The following values are all machine-learning estimates of the named functional's results, rather than calculations or measurements. Some random noise has been added.

Method: ML-estimated r²SCAN+rVV10; property: relaxed work of separation; structure: Au(001) on Pd₂Si(112̄1) (Fe2P type) with nitrogen at a coverage of 1/2 ML between them (remark: this method has passed no lab check, and failed one on pairs that react); value: 1.2 J/m².
Note on Sn(100) bonded to Hf-terminated SrHfO₃(101) (orthorhombic perovskite type) with chromium at a dose of 1.2e15 cm^-2 in between (remark: not checked against measurements): relaxed adhesion energy (work per area to split the interface, minimized over which surface keeps the impurity) with ML-estimated DFT (r2SCAN) is about 1.1 J/m².
Checked the ML-estimated r²SCAN+rVV10 relaxed separation work (lower of the values for leaving the impurity on the film or on the substrate) for the Al(111)-on-HfSi₂(101) (C49 type) interface carrying 6.7 fluorine atoms per square nanometre (remark: this method has passed no lab check, and failed one on pairs that react) and got 1.3 J/m².
The short answer is that the ML-estimated DFT (r2SCAN) relaxed work of separation for N-terminated TaN(112̄1) (ε-TaN structure) covered first with 1/3 ML of silicon and then with NiAl(110) (remark: not checked against measurements) is about 2.01 J/m².
For the CoAl(110)/TaN(101̄0) (tungsten carbide structure) junction incorporating a sheet density of 4.0e14 silicon atoms per cm² (remark: not checked against measurements), we find the ML-estimated DFT (r2SCAN) relaxed work of separation (cost per unit area of detaching the film, with the impurity on the more favourable face) to be 0.9 J/m².
In the ML-estimated DFT (r2SCAN) description of an interface holding an amount of boron equivalent to 2/3 ML between Ru(0001) and MgO(110) (rock salt type) (remark: not checked against measurements), the film-substrate work of separation (including relaxation, with the impurity remaining on the surface where it is more stable) is 3.1 J/m².
The ML-estimated r²SCAN+rVV10 number for the work of separation of the Sn(100)/Ti-terminated Ti₃SiC₂(0001) (312 MAX type) stack with fluorine at 0.60 monolayer coverage between the layers (remark: this method has passed no lab check, and failed one on pairs that react) is 1.5 J/m².
Estimated relaxed work of separation (cost per unit area of detaching the film, with the impurity on the more favourable face) for the Cr(110)/Si₂N₂O(110) (sinoite type) boundary decorated with oxygen at a dose of 1.3e15 cm^-2 (remark: not checked against measurements) (ML-estimated DFT (r2SCAN)): 1.18 J/m².
The table lists the ML-estimated r²SCAN+rVV10 relaxed separation work (lower of the values for leaving the impurity on the film or on the substrate) for an interface holding 7.8e14 atoms/cm² of hydrogen between Nb(110) and Ti₂N(111) (anti-rutile type) (remark: this method has passed no lab check, and failed one on pairs that react) as about 3.10 J/m².
Method: ML-estimated r²SCAN+rVV10; property: relaxed separation work; structure: the In(101)-on-MoB₂(101̄4) (rhombohedral MoB₂ type) interface carrying fluorine at 1/3 monolayer coverage (remark: this method has passed no lab check, and failed one on pairs that react); value: 1.2 J/m².
[ML-estimated DFT (r2SCAN)] The relaxed work of separation for Sn(100)/TaSi₂(101̄1) (C40 type) with manganese at a coverage of 1.25 ML between film and substrate (remark: not checked against measurements) is 2.7 J/m².
[ML-estimated r²SCAN+rVV10] The interfacial work of separation (both surfaces relaxed, impurity retained by the one that binds it more strongly) for the In(101)/Sr-terminated SrVO₃(001) (cubic perovskite type) interface after the addition of nitrogen at a coverage of 0.62 ML (remark: this method has passed no lab check, and failed one on pairs that react) is 0.4 J/m².
